Learned estimates of DFT results for known or invented materials

ML-r2SCAN with HSE06's shift gives amorphous Ga23Ge42Se35 (remark: a learned potential made the glass; this method failed a lab check) an estimated E_Tauc of 0.81 eV.
ML-r²SCAN gives Y15Se12NO2 in P4/mmm an electrical resistivity at 300 K of 70 μΩ·cm.
ML-r²SCAN gives Na3MgScSe4 in P21 (at 300 K) a κ_lat without phonon-isotope scattering of 0.82 W m-1 K-1.
ML-r2SCAN+U gives Ta3W(PO4)6 in R3 an electron effective mass of 5.9 m₀.
ML-r2SCAN+rVV10 gives Bi2O2Te in No. 160 (remark: without LO-TO splitting) an ω_max(Γ) of 397 cm-1.
ML-HSE06 with spin–orbit coupling predicts that the junction between InAsSb (Sb fraction 0.1875) and In0.375Al0.5625Ga0.0625As, strained to AlAs (001) (remark: this method failed a lab check) has a valence-band edge of InAs0.8125Sb0.1875 above that of In0.375Al0.5625Ga0.0625As of 0.78 eV.
ML-r2SCAN+rVV10 gives a-HfO2–TiO2–Al2O3 (86.5 mol% HfO2, 9.4 mol% TiO2, 4.2 mol% Al2O3) (remark: a learned potential made the glass) a tensile modulus of 149 GPa.
ML-r2SCAN+U, with HSE06's ε∞ gives VO(SO4)·6H2O in No. 2 a static εr of 5.20.
ML-r2SCAN+U predicts that CuHO12S3Y in No. 2 has a ΔHf of -1.84 eV atom⁻¹.
ML-r2SCAN+rVV10 gives C13H17N7O in No. 2 a ΔHf of -0.08 eV atom⁻¹.
ML-r²SCAN predicts that a (001) slab of Sc2SiO5 (scandium monosilicate) in No. 137 has a H2O adsorption energy (r2SCAN) of -1.08 eV.
ML-r2SCAN+rVV10 with HSE06 band edges predicts that the Os (0001)/ScN (001) (rock salt structure) interface has an n-SBH of -0.05 eV.
ML-r2SCAN+U gives Mn8O21Ra8 in No. 6 a ΔHf of -2.47 eV atom⁻¹.
ML-r²SCAN predicts that AlPtSnY in No. 99 has a Drude plasma energy ħΩ_p of 4.55 eV.
ML-r2SCAN on a learned potential's paths gives Ag vacancy diffusion in Ag2Y3Zn4 in No. 12 (path: the easiest) a migration barrier of 0.95 eV.
ML-r²SCAN predicts that Cu2Ga2MgS5 in No. 8 (for T = 300 K) has a κ_lat without phonon-isotope scattering of 7.3 W m-1 K-1.